# Approximate values from a learned model for materials that may not exist (not calculations)

monoclinic Dy2ScGaO6 in P21/c; ML-HSE06; E_f: -3.29 eV atom⁻¹
HfNi2Pd in P4/mmm; ML-r2SCAN; E_f: -0.58 eV atom⁻¹